However they are worded, all statements below give machine-learned estimates of the named method's results, not calculations or measurements. Some random noise has been added.

Modelling a defect pair of Bi replacing Al and an interstitial Ta atom in wurtzite aluminum nitride (P63mc) with estimated DFT-HSE06, one finds that the association energy for neutral defects (energy cost of separating the pair) is 0.91 eV.
The estimated DFT-HSE06 value of the incremental binding energy (separate cluster and interstitial minus the combined complex, all neutral) for the Cl_i defect added to a dopant-vacancy complex of composition SiV in α-germanium is about 3.1 eV.
According to estimated DFT-r2SCAN, the relaxed separation work (lower of the values for leaving the impurity on the film or on the substrate) for Sb(0001) on Pd2Si(11-21) (Fe2P structure) with 2.8 atoms of C per square nanometre where the two meet (remark: not checked against measurements) equals 0.8 J m⁻².
What does estimated DFT-HSE06 give for the E_b for neutral defects (> 0 is attractive) of Mn on La's site next to Nb on La's site in rhombohedral LaAlO3 (R-3c)? 1.0 eV.
